Rough figures, taken from calculations and perturbed at random.

Entry for the Nb₃S₄(101̄0)/AgGaS₂(101) interface (remark: this method failed a lab check: a barrier's change between two metals on one substrate): approximate r2SCAN+rVV10 with HSE06 band edges hole Schottky barrier = about 0.9 eV.
The short answer is that the approximate HSE06 hybrid DFT ΔE_seg (In₀.₅Ga₀.₅P bulk → interface) for zinc incorporated on aluminum, gallium or indium sites at the interface between In₀.₅Al₀.₅P and the In₀.₅Ga₀.₅P(001) substrate (1.55×10¹⁴ cm⁻²) is -0.03 eV.
The approximate r2SCAN+rVV10 functional places the work of separation W_sep for Nb₂GaC(101̄0)/InGaSb₂(100) [zincblende (110)] (remark: this method failed a lab check: work of separation) at 0.78 J m-2.
The short answer is that the approximate r2SCAN+rVV10 work of separation W_sep for NbAs(001)/TiAl(101) is about 3.9 J m-2.
For the S_P–Hᵢ pair in GaP, the (2+/0) CTL above the VBM at the approximate HSE06 hybrid DFT level of theory is about 0.46 eV.
In the case of the Al_Ge–Si_Ge pair in α-quartz GeO₂ (P3₁21, no. 152), the (1+/0) CTL above the VBM from approximate r2SCAN meta-GGA is about 0.09 eV.
The approximate r2SCAN meta-GGA data give the unrelaxed interfacial separation energy per unit area for Be₃Y on Al₂O₃ (remark: a learned potential made the glass) as 2.99 J m-2.
With approximate HSE06 + SOC, the conduction-band offset (In₀.₅Al₀.₅As minus GaAs₀.₅Sb₀.₅) for the GaAs₀.₅Sb₀.₅/In₀.₅Al₀.₅As heterojunction (substrate: In₀.₅Ga₀.₅As(001)) is 0.0 eV.
The entry for Cu as an interstitial at the interface of In0.25Ga0.75As on GaAs(001) (1.56×10¹⁴ per cm²) records the approximate HSE06 hybrid DFT ΔE for solute transfer (bulk GaAs → bulk In₀.₂₅Ga₀.₇₅As) as about -0.2 eV.
In approximate r2SCAN meta-GGA, the interface segregation energy E_seg with respect to bulk Si associated with Na as an interstitial at the interface of Si0.75Ge0.25 on Si(001) (0.84×10¹⁴ per cm²) (remark: the alloy is an ordered stand-in) is about -0.14 eV.
Note on migration of the Mg_Pt–V_Pt pair in Pt: activation energy for diffusion with approximate r2SCAN meta-GGA is about 1.74 eV.
Turning to I4/mcm CuAl2(101) on P21/c La2SiO5(10-1) (remark: this method failed a lab check: a barrier's change between two metals on one substrate), the approximate r2SCAN+rVV10 with HSE06 band edges hole Schottky barrier amounts to about 4.6 eV.
When the Cd_Ga–V_P pair in GaP (remark: v_P can rearrange into a lower defect) is treated with approximate HSE06 hybrid DFT, the binding energy of the complex (positive means attraction) for neutral pair from neutral constituents is about 2.80 eV.
